Values estimated by a neural network for possibly hypothetical materials (not calculations):

With ML-r2SCAN, we obtain for V$_{\mathrm{Te}}$ (q = 0) in LiCuAl$_2$Te$_4$ in I-42m (Te-rich conditions) a defect formation energy of 3.02 eV.
With ML-r2SCAN, we obtain for V$_{\mathrm{N}}$ (q = 0) in CuBC$_4$N$_4$ in P-43m (N-rich conditions) a defect formation energy of 3.21 eV.
With ML-r2SCAN, we obtain for a neutral O vacancy in LiZnAl4Cs6O16 in R3m (O-rich) a defect formation energy of -0.24 eV.
With ML-r2SCAN, we obtain for V$_{\mathrm{S}}$ (q = 0) in Co$_3$InSnS$_2$ in R-3m (S-rich conditions) a defect formation energy of 3.00 eV.
With ML-r2SCAN, we obtain for a neutral Ir vacancy in Mn2Ir3Si in P-3m1 (Ir-rich) a defect formation energy of 0.96 eV.
With ML-r2SCAN, we obtain for a neutral O vacancy in Si5O(PO4)6 in R-3 (O-rich) a defect formation energy of 4.63 eV.
With ML-r²SCAN+rVV10, we obtain for V$_{\mathrm{Se}}$ (q = 0) in Ga$_4$OSe$_3$ in I4/mmm (Se-rich conditions) a defect formation energy of 1.89 eV.
Calculations on a neutral C vacancy in Y4CSe3 in I4/mmm (C-rich) with ML-r2SCAN yield a defect formation energy of 1.70 eV.